This document contains no calculations or measurements, only machine-learned estimates of what each named method would give. Some random noise has been added.

The ML-estimated DFT-HSE06 interstitial trapping energy (energy before capture minus energy after, neutral charge states throughout) for the complex formed when the platinum interstitial joins the vacancy-dopant cluster Ge4V in diamond cubic Si (Fd$\bar{3}$m, cubic) is 3.9 eV.
The ML-estimated DFT-r2SCAN functional places the segregation energy for an interstitial hydrogen atom at the interface of NbGe₂ on Si (110) (remark: an idealized interface) at -1.5 eV.
Note that the ML-estimated DFT-r2SCAN relaxed separation energy per unit area for the Ag (111)/NiSi₂ (111) (fluorite type) junction incorporating a sheet density of 1.4e15 boron atoms per cm² (remark: not checked against measurements) is about 1.2 J/m^2.
The ML-estimated DFT-HSE06 data give the pairing energy for neutral pair from neutral constituents (> 0 is attractive) for the B(Si)-B(Si) complex in zincblende SiGe (F-43m, ordered alloy) as about 0.4 eV.
Modelling a substitutional Ni dopant adjacent to a substitutional Sb dopant in diamond-cubic Ge with ML-estimated DFT-HSE06, one finds that the pair binding energy (positive if bound) for neutral defects is 1.55 eV.
Density functional theory with ML-estimated DFT-HSE06 puts the binding energy (positive if they attract) (between neutral defects) for Si on Sn's site next to Y on Sn's site in alpha-SnO (P4/nmm) at 0.3 eV.
In the case of phosphorus occupying one Mo site directly beside arsenic on the Mo sublattice in ML MoS₂, the defect binding energy (pair and separate parts all uncharged, positive means bound) from ML-estimated DFT-HSE06 is 0.9 eV.
For the relaxed work of separation of the Sn (100)/MoSi-terminated Mo₃Si (001) (A15 type) boundary decorated with chlorine at 13.7 atoms per nm² (remark: not checked against measurements), ML-estimated DFT-r2SCAN yields 1.0 J/m^2.
Note that the ML-estimated DFT-r2SCAN relaxed film-substrate work of separation for YB₂ (101̄1) (aluminium diboride type) coated with RuAl (110), with sulfur at a coverage of 0.75 ML at the boundary (remark: not checked against measurements) is 1.6 J/m^2.
ML-estimated DFT-HSE06 predicts the sequential binding energy (energy with which the preformed neutral cluster holds one further neutral interstitial) for silicon (Si) containing sulfur at an interstitial site attached to a vacancy whose nearest neighbours include four N to be 1.3 eV.
For molybdenum on the W sublattice and an added aluminum atom on top of the layer on neighbouring sites in ML WS₂, we find the ML-estimated DFT-HSE06 neutral-state binding energy to be about 1.7 eV.
Applied to the niobium interstitial at the plane of contact between RhSi and Ge (001) (remark: an idealized interface), ML-estimated DFT-r2SCAN gives the dopant segregation energy (positive if the dopant prefers the semiconductor interior to every interface site) as about -2.96 eV.
When CuAu (101) on NaF (001) (rock salt type) with chlorine at a dose of 8.0e14 cm^-2 trapped beneath the film (remark: this method failed a lab check: a work of adhesion's change between two substrates) is treated with ML-estimated r2SCAN+rVV10, the work of separation (relaxed separated slabs minus the joined interface, per unit area, with the impurity on its preferred side) is 0.5 J/m^2.
For the E_b for neutral defects (isolated defects minus complex) of the lithium interstitial paired with a substitutional lanthanum impurity at the aluminum site in zinc-blende AlAs, ML-estimated DFT-HSE06 yields about 0.43 eV.
